Machine-learning estimates, not calculations

crystal & theory & remark & work of separation [J/m^2] \\
\hline
SrSe(100)/WS2(0001) & surrogate r²SCAN+rVV10 & - & 0.31 \\
P42/mnm RuO2(100) on P42/mnm ZnF2(100) & surrogate r²SCAN+rVV10 & this method failed a lab check: work of separation & 2.2 \\
VP(10-10)/NaBr(100) & surrogate r²SCAN+rVV10 & this method failed a lab check: work of separation & 0.23 \\
ScB2(11-20)/BaZnOS(010) & surrogate r²SCAN+rVV10 & this method failed a lab check: work of separation & 0.87 \\
GaP(110)/MnF2(110) & surrogate r²SCAN+rVV10 & - & 0.67 \\
Au(111) on NbB(111) (CrB structure) & surrogate r²SCAN+rVV10 & this method has passed no lab check, and failed one on pairs that react & 2.87 \\
cubic CdS(110)/SrZrN2(10-14) & surrogate r²SCAN+rVV10 & - & 0.82 \\
CoPt(100)/ZrB12(100) & surrogate r²SCAN+rVV10 & - & 4.5 \\